Within ML-r2SCAN, a ScNi2Ga/GaN(10-10) stack is found to have an interface energy of 0.3 J/m².

Within ML-r2SCAN, a MoAl5/H-terminated diamond(001) stack is found to have an interface energy of 1.7 J/m².

Within ML-r2SCAN, an Y3Ge5/CdSe(0001) stack is found to have an interface energy of -1.2 J/m².

Within ML-r2SCAN, a LaNi3/BeTe(110) stack is found to have an interface energy of -0.9 J/m².